compound  symmetry  system  functional  remark  result
elpasolite Cs2NaCeF6  -  -  ML-r2SCAN+U  -  volume 19.7 Å³ per atom
Hf2NiSi  P2_1/m, No. 11  -  ML-r²SCAN  -  absorption of a small sphere in water (400 to 700 nm) 18.7 μm²/μm³
Al7O9N  C2/m, No. 12  -  ML-r²SCAN  -  hole mass (along c) 3.7 m_e
Fe5B6Al  Immm  -  ML-r²SCAN  -  size of the spin polarisation at Fermi level 1.6 %
C20H14CuO10  P-1, No. 2  -  ML-r2SCAN+rVV10  -  magnetisation 0.025 T
interface between Cu3Au(111) and CoSi2(110)  -  -  ML-r2SCAN+rVV10  this method failed a lab check  contact angle 27 degrees
NaCuVO4  Imma, No. 74  -  ML-r2SCAN and HSE06  -  ionic permittivity 6.1
ErIn2CuAu6  P6_3mc, No. 186  -  ML-r²SCAN  -  lowest plasma frequency 3.86 eV
Tl7OsPd21Pt2  P4mm, No. 99  -  ML-r²SCAN  -  Debye temperature 230 K
Mg2TeS  Cm, No. 8  antisite Te on the S sublattice (Te_S), in the growth environment that most promotes this defect  ML-r2SCAN+rVV10 with HSE06 band edges  further charges may be stable  formation energy with Fermi level at valence band top (charge 0) -0.05 eV
Ag2Ge2Te3Se2O18  P-42m, No. 111  -  ML-r2SCAN and HSE06  -  largest longitudinal g 22 mV m/N
Hf2NiMn3  P4mm, No. 99  -  ML-r²SCAN  -  absorption of a small sphere in water (700 to 1350 nm) 4.16 μm²/μm³
KGd2NbO6  P1, No. 1  -  ML-r2SCAN shifted to the HSE06 gap+SOC  -  refractive index at 589 nm 2.03
Sc3PS2  C2/c, No. 15  -  ML-r²SCAN  -  reflectance (450 nm) 23.7 %
Zn4Ga2NClO12  P2_1/c, No. 14  -  ML-r²SCAN  -  vibrational free energy (100 K) 75.6 meV/atom
Zr3Cu2Ag6Sn8Ge  P-4m2, No. 115  -  ML-r²SCAN  -  mean sound speed 2.13 km/s
Hf3GaN  I213  -  ML-r²SCAN  -  interband ε2 (0.5 eV) 39.7
RbKPtH2  R3m, No. 160  -  ML-r2SCAN+rVV10 shifted to the HSE06 gap  -  refractive index at 589 nm 2.06
EuGdAgSe3  P21/m  -  ML-r2SCAN+rVV10  -  density 7.06 g/cm³
NaLiMgSe2  P3m1, No. 156  calculated at 300 K  ML-r²SCAN  -  lattice thermal conductivity 3.30 W/(m K)
BaTiSi3O9(0001) on Sc2O2S(0001)  -  -  ML-r2SCAN+rVV10 with HSE06 band edges  -  conduction offset (film less substrate) -0.01 eV
Na10N3I  P-6m2, No. 187  -  ML-r²SCAN  -  hole density of states mass 9.2 m_e
Si6S7  P2_1/m, No. 11  calculated at 300 K  ML-r2SCAN+rVV10  -  frequency below which heat is carried (50%) 67.2 cm-1
YCu2GaGe  Imm2, No. 44  -  ML-r²SCAN  -  interband ε2 (3 eV) 14.2
I4/mcm KN3(112) on P21/m ZrSe3(001)  -  -  ML-r2SCAN+rVV10 with HSE06 band edges  -  conduction offset (film less substrate) 4.43 eV
Cs2MnCl6  Fm-3m, No. 225  -  ML-r2SCAN+U+rVV10  -  magnetic moment 0.000 μB per atom
MgPdS2  P4_2/mmc, No. 131  -  ML-HSE  -  estimated band gap with spin-orbit coupling 1.75 eV
Ca2Ag3Al4Sn  P4/mmm, No. 123  -  ML-r²SCAN  -  width of hyperbolic range 0.000 eV
Ca4BeO5  I4, No. 79  -  ML-r2SCAN, of the electrons alone, at long wavelengths  -  birefringence 0.005
LiVF6  R-3, No. 148  -  ML-r2SCAN+SOC  -  r2SCAN gap with the coupling 3.51 eV
Cr2SbN  Pmmn, No. 59  -  ML-r²SCAN  -  Young's modulus 138 GPa
Fe11Co4O11  C222, No. 21  -  ML-r²SCAN  -  density 5.98 g/cm³